1. melt-quenched amorphous Ta0.42Bi0.36Ti0.13Nb0.09Ox: ML-r²SCAN+rVV10 (remark: a learned potential made the glass) Young's modulus 74 GPa
2. PrFZn5 (I-4m2): ML-r2SCAN meta-GGA (remark: 4f levels left out) predicted band gap 0.00 eV